Estimates, from a fitted model

Columns: ML-estimated thermal conductivity [W m⁻¹ K⁻¹]; ML-estimated bulk modulus B [gigapascals]
O9 Se2 W1: 2.84 27.3
Na2BRhF8: 1.49 33.9
Zn2.85Mg0.15Sb4O6F6: 1.50 70
ZnGeO3 (zinc metagermanate) [R-3c]: 7.5 206
Pd-Pt-Bi compound Pd0.85Pt0.15Bi3: 8.3 60
As4 Eu3 S9: 1.29 32.6
Ni-Mg-Bi compound NiMgBi: 44.8 77
S3 Si1 Tl2: 0.57 20.7